Task: estimate the ML-r²SCAN+U result for CsSrMnF$_{6}$ in P1, triclinic.
Answer: mean electron mass 17.3 electron masses

Task: estimate the ML-r²SCAN result for La6RhO12 in R-3.
Answer: mean electron mass 13.5 electron masses

Q: What does ML-r²SCAN+rVV10 give for K4I3Br in Cmmm?
A: The mean electron mass is 0.36 electron masses.

Task: estimate the ML-r²SCAN result for Rb$_{6}$O(PO$_{4}$)Cl in Ibca, orthorhombic.
Answer: mean electron mass 0.49 electron masses